Estimates for ideal, clean interfaces

compound  functional  work of separation [J/m²]
orthorhombic BaH2 (011)/tetragonal PdS (110) interface  surrogate r²SCAN+rVV10  1.7